Machine-learning estimates, not calculations

With ML-predicted HSE06, we obtain for Ca_Al–Oᵢ in corundum (aluminum(III) oxide) (remark: shallow levels aren't counted) a (1-/3-) CTL above the VBM of 4.65 eV.